Estimates for ideal, clean interfaces

When P-3m1 HfTe2(0001) on Cmce Ga(001) is calculated with ML-predicted r2SCAN+rVV10, the work of interfacial separation is 0.5 J/m^2.
When hexagonal Ta4AlC3 (0001)/cubic Ir (111) is calculated with ML-predicted r2SCAN+rVV10, the work of interfacial separation is 6.2 J/m^2.
We ran ML-predicted r2SCAN+rVV10 on hexagonal CuS (0001)/hexagonal Nb2GaC (0001) and found that its work of interfacial separation is 4.1 J/m^2.
When B1 LiF (100)/orthorhombic Bi2GeO5 (110) is calculated with ML-predicted r2SCAN+rVV10, the work of interfacial separation is 0.5 J/m^2.